| Compound | Symmetry | Method | Centroid of the phonon DOS [cm⁻¹] |
|---|---|---|---|
| Ba2YSbO6 | C2/m | ML-r2SCAN | 294 |
| Zr₂N₂S | Immm | ML-r2SCAN | 337 |
| Tm25Mg10Se16S24 | I4/mmm | ML-r2SCAN+rVV10 | 173 |
| YGaW₃O₁₂ | Pmn2₁ | ML-r2SCAN+rVV10 | 384 |